Neural-network predictions for known or invented materials (not calculations):

With ML-DFT-r2SCAN, we obtain for MgNiC₂N₄(100) (space group I2₁2₁2₁) an ionization energy of 5.43 eV. With ML-r2SCAN+U, we obtain for TiMnGeO₅(112) (space group Pnma) an ionization energy of 5.98 eV. With ML-DFT-r2SCAN, we obtain for the (100) surface of InZrF5 (space group Cmce) an ionization energy of 5.97 eV. With ML-DFT-r2SCAN, we obtain for Zn₂O₅Se(100) (space group C2/m) an ionization energy of 7.47 eV. Calculations on the (10-10) surface of CsTaWN4 (space group P63) with ML-r2SCAN+rVV10 yield an ionization energy of 4.29 eV. Calculations on Zn₃Li₄S₅(112̄0) (space group R3m) with ML-DFT-r2SCAN yield an ionization energy of 5.65 eV. Calculations on ReMoTaS₆(11̄1) (space group P1) with ML-r2SCAN+rVV10 yield an ionization energy of 5.47 eV. Calculations on Bi₂RaO₆(0001) (space group P3̄1m) with ML-r2SCAN+rVV10 yield an ionization energy of 5.20 eV. Calculations on SnMgAsP(102) (space group I2₁2₁2₁) with ML-DFT-r2SCAN yield an ionization energy of 5.39 eV. With ML-DFT-r2SCAN, we obtain for CdS₂(110) (space group Pa3̄) an ionization energy of 5.22 eV. With ML-DFT-r2SCAN, we obtain for the (100) surface of phosphenic fluoride (PO₂F) (space group P2₁/c) an ionization energy of 9.04 eV. Calculations on the (013) surface of GaRuO4 (space group Pnc2) with ML-DFT-r2SCAN yield an ionization energy of 6.62 eV. With ML-r2SCAN+rVV10, we obtain for La₂Te₂S(010) (space group Pnma) an ionization energy of 5.05 eV. With ML-DFT-r2SCAN, we obtain for the (001) surface of HfO2 (space group Pmmn) an ionization energy of 7.90 eV. Calculations on the (20-1) surface of CsBi2SbTe2Cl6 (space group P21/m) with ML-r2SCAN+rVV10 yield an ionization energy of 5.79 eV. Calculations on perovskite KTO(100) with ML-DFT-r2SCAN yield an ionization energy of 4.66 eV. Calculations on Zn₂CdSe₃(100) (space group Cc) with ML-r2SCAN+rVV10 yield an ionization energy of 5.98 eV. Calculations on VTiNO₇(110) (space group Pna2₁) with ML-r2SCAN+rVV10 yield an ionization energy of 8.36 eV. Calculations on K₂Ge₄Te₁₁As₄(101) (space group P2/m) with ML-r2SCAN+rVV10 yield an ionization energy of 4.59 eV. With ML-DFT-r2SCAN, we obtain for the (010) surface of Li2ZrO3 (space group Cc) an ionization energy of 5.69 eV. With ML-r2SCAN+rVV10, we obtain for Pt₃PdK₂S₆(0001) (space group R3̄m) an ionization energy of 3.47 eV. With ML-r2SCAN+rVV10, we obtain for K₃Si(OH)S₃·H₂O(001) (space group P1̄) an ionization energy of 4.66 eV. Calculations on MgCa₄Se₅(100) (space group I4̄) with ML-DFT-r2SCAN yield an ionization energy of 5.48 eV. Calculations on the (131) surface of Cs6CdSc4TiS12 (space group P2/m) with ML-DFT-r2SCAN yield an ionization energy of 4.16 eV.